These calculated values have been blurred a little, so none is exact

Compound; Space group; System; Method; Remark; Result
alpha-Al2O3; R-3c; (Hf_Al–V_O) defect complex; approximate HSE06; -; transition level above valence band (+3/+2) 2.48 eV
InGaZnO4; P2/m; Ga on Zn's site next to a vacancy of In, an ordered alloy; approximate HSE06; "the host may rearrange around Ga_Zn–v_In(+1); Ga_Zn–v_In can rearrange into a lower defect"; transition level above valence band (+1/-1) 1.14 eV
4H-SiC; P63mc; P on Si's site next to interstitial O; approximate HSE06; -; transition level above valence band (+1/-1) 2.19 eV